Estimates, from a fitted model

For each compound: ML-estimated energy gap [eV]; ML-estimated thermal conductivity [W/(cm K)]; ML-estimated volume per atom [Å^3]; ML-estimated elastic modulus [gigapascals]; ML-estimated melting point [kelvins]
Tl$_{0.2178}$Li$_{0.0022}$Fe$_{2}$Se$_{3}$ = 0.49, 0.015, 19.88, 48, 1037
Ag1 Pb1 Sb1 Se3 = 0.76, 0.0035, 26.1, 41, 871
Cs0.05Rb1.95Na2GeO4 = 4.46, 0.011, 16.88, 51, 1170
F4 Se3 Ti4 = 1.13, 0.028, 16.31, 90, 1502
Na$_{1.85}$Li$_{0.15}$Te = 2.59, 0.015, 29.4, 30, 1167
InP$_{0.9}$Sb$_{0.1}$ = 1.12, 0.14, 26.2, 80, 1186
Zn$_{0.84}$Ca$_{0.16}$O = 3.51, 0.066, 12.70, 100, 1922
Cu2 Hg1 S1 Se3 Sn1 = 0.68, 0.011, 23.5, 56, 991